| Formula | Symmetry | Method | Electron effective mass [m_e] |
|---|---|---|---|
| YAlTe3 | Ama2 | ML-r2SCAN+rVV10 | 0.49 |
| Se₂H₂BrN₃Mg | P2₁/c | ML-r2SCAN+rVV10 | 1.98 |
| AlSnTaO6 | Pmn21 | ML-r2SCAN+rVV10 | 0.79 |
| W₂CrNbSr₃BaO₁₂ | R3̄ | ML-r2SCAN+U | 1.17 |
| PaI2Br2 | Cmmm | ML-r2SCAN+rVV10 | 7.7 |
| WRbF₆ | P6₃/m | ML-r2SCAN+U | 25.2 |
| Ta₄HfSr₃O₁₅ | Pmmn | ML-r²SCAN | 0.76 |
| Sr₁₂Si₉Rh₈S₂₇ | R3c | ML-r²SCAN | 2.21 |
| C18H15N3Se4 | P-1 | ML-r2SCAN+rVV10 | 4.3 |
| AlFeCu₂O₄ | P3̄m1 | ML-r2SCAN+U | 4.4 |
| PaNi₂Cs₂O₆ | P2₁/m | ML-r2SCAN+U | 6.4 |
| YKP₄O₁₂ | P2/m | ML-r²SCAN | 0.56 |
| SnCl₂·2H₂O | P2₁/c | ML-r2SCAN+rVV10 | 1.21 |
| CaRb₂Te₂O₇ | R3m | ML-r2SCAN+U | 0.86 |
| YbCaFr₂Sb₂ | P4̄m2 | ML-r2SCAN+rVV10 | 0.45 |
| OsSn₄TiO₈ | P3̄m1 | ML-r²SCAN | 2.45 |
| CdSn4Se5 | P3m1 | ML-r2SCAN+rVV10 | 0.29 |
| LaTeCl | P4/nmm | ML-r2SCAN+rVV10 | 0.41 |
| Sr2Al9In4Sn2Cl3 | I-43m | ML-r2SCAN+rVV10 | 0.30 |
| B8H10 | P21/c | ML-r2SCAN+rVV10 | 2.28 |
| Mo₃CaO₆ | Cm | ML-r²SCAN | 7.0 |
| BeNd₂BaO₅ | P2₁/c | ML-r²SCAN | 1.35 |
| SnK₂Cl₄F₂ | C2/m | ML-r2SCAN+rVV10 | 0.75 |
| TiMgAc₂S₆ | C2/m | ML-r²SCAN | 1.22 |
| Ca2B2O5 | P212121 | ML-r²SCAN | 0.56 |
| K5Rb3TeO7 | P21/c | ML-r2SCAN+rVV10 | 0.47 |
| W₃MoCa₂Se₈S₅ | Cmc2₁ | ML-r2SCAN+rVV10 | 1.44 |
| Sr4MoO6 | C2/c | ML-r2SCAN+U | 5.6 |
| RbNa2TaSe4 | I-42m | ML-r2SCAN+rVV10 | 1.14 |
| C12At11CdN9O3 | C2 | ML-r2SCAN+rVV10 | 3.4 |
| URb₂CsBr₈ | P2/m | ML-r2SCAN+rVV10 | 9.6 |
| BiYLi₂S₄ | P2/m | ML-r²SCAN | 0.47 |